According to ML-r2SCAN meta-GGA, a dilute Sb solute in Ag (Fm-3m) has a solution energy referenced to the solute's elemental chemical potential of 0.23 eV.

According to ML-r2SCAN meta-GGA, a dilute V solute in Pt (Fm-3m) has a solution energy referenced to the solute's elemental chemical potential of -2.62 eV.

According to ML-r2SCAN meta-GGA, an isolated Mo impurity in Ti (No. 194) has a solution energy referenced to the solute's elemental chemical potential of 0.59 eV.

According to ML-r²SCAN+rVV10, an isolated Nb impurity in Bi (No. 166) has a solution energy referenced to the solute's elemental chemical potential of 2.59 eV.

At the ML-r2SCAN meta-GGA level, an isolated Bi impurity in fcc Al shows a solution energy referenced to the solute's elemental chemical potential of 1.92 eV.

At the ML-r2SCAN meta-GGA level, an isolated Cu impurity in bcc Ga (No. 229) shows a solution energy referenced to the solute's elemental chemical potential of 0.14 eV.

According to ML-r2SCAN meta-GGA, a dilute Hf solute in Pd (Fm-3m) has a solution energy referenced to the solute's elemental chemical potential of -3.78 eV.

According to ML-r²SCAN+rVV10, a dilute Ge solute in C (R-3m) has a solution energy referenced to the solute's elemental chemical potential of 5.68 eV.